Estimates for ideal, clean interfaces

| Crystal | Theory | Remark | Work of separation [J/m²] |
|---|---|---|---|
| AlB2(0001) grown on Mg(0001) | ML-predicted r2SCAN+rVV10 | - | 2.4 |
| BaAg2(112) grown on β-MoTe2(001) | ML-predicted r2SCAN+rVV10 | - | 1 |
| AlB2-type YSi2(11-20) grown on MgPd(110) | ML-predicted r2SCAN+rVV10 | - | 1.9 |
| Nb6C5(11-1) grown on Hf2Ge(211) | ML-predicted r2SCAN+rVV10 | - | 3.8 |
| Ca(111) grown on GdAlO3(110) | ML-predicted r2SCAN+rVV10 | this method failed a lab check: work of separation | 1.4 |
| Na4OI2(001) grown on hexagonal MoS2(0001) | ML-predicted r2SCAN+rVV10 | - | 0.2 |
| Mg(0001) grown on ScB2(11-20) | ML-predicted r2SCAN+rVV10 | - | 2.3 |
| ScAuSn(110) grown on LiOH(001) | ML-predicted r2SCAN+rVV10 | - | 0.7 |
| MgTe(11-20) grown on Sr2TiO4(001) | ML-predicted r2SCAN+rVV10 | - | 0.7 |
| Ce(111) bonded to B-ended HfB2(0001) | ML-predicted r2SCAN+rVV10 | this method has passed no lab check, and failed one on pairs that react | 5.7 |
| Im-3m Ta(100) on P6/mmm LaGa2(0001) | ML-predicted r2SCAN+rVV10 | - | 3.3 |
| Pnma NiGe(001) on Fm-3m KBr(100) | ML-predicted r2SCAN+rVV10 | this method failed a lab check: work of separation | 0.3 |
| Pmmn TaNi3(010) on I41/amd Mo2N(101) | ML-predicted r2SCAN+rVV10 | - | 5.6 |
| ZrN(100) grown on cubic GaN(110) | ML-predicted r2SCAN+rVV10 | this method failed a lab check: work of separation | 1.6 |
| Pm-3m LaSn3(110) on Pm-3m FeRh(110) | ML-predicted r2SCAN+rVV10 | - | 2.4 |
| Mo3Te4(01-12) grown on MnPt(001) | ML-predicted r2SCAN+rVV10 | - | 1.7 |